Surrogate-model predictions

Calculations on the nearest-neighbour pair of a single Lu atom replacing Hf and Sc substituting for Hf in polar orthorhombic HfO2 with ML-predicted HSE06 yield a defect-pair binding energy for Lu_Hf(0) + Sc_Hf(+1) → Lu_Hf–Sc_Hf(+1) of 0.85 eV.